Properties predicted by machine learning for known or invented materials (not simulated directly).

With ML-r2SCAN, we obtain for the (113) surface of BeCo2Ni2Pd3 [P-1] a γ_surf of 1.76 J m⁻².
With ML-r2SCAN, we obtain for Y2RuIr3P4 [P-4m2] a bulk modulus K of 196 GPa.
Calculations on Rb5AcMo6S19 [P1] with ML-r2SCAN+rVV10 yield a m_h* of 5.8 m₀.
With ML-r2SCAN, we obtain for the interface between PdGe and InP(001) an areal energy density of the interface of 0.75 J m⁻².